Machine-learning estimates, not calculations

ML-predicted HSE06 hybrid DFT predicts that Ca on Si's site next to Fe on Si's site in beta-Si3N4 (P63/m) (remark: shallow levels aren't counted) has an acceptor ionization energy (0/-) of 1.21 eV. surrogate HSE06 hybrid DFT gives a Hf–Ti defect pair (Hf_Ge–Ti_Ge) in hexagonal germanium oxide (remark: shallow levels aren't counted) a (+/0) thermodynamic transition level above the valence band edge of 0.59 eV.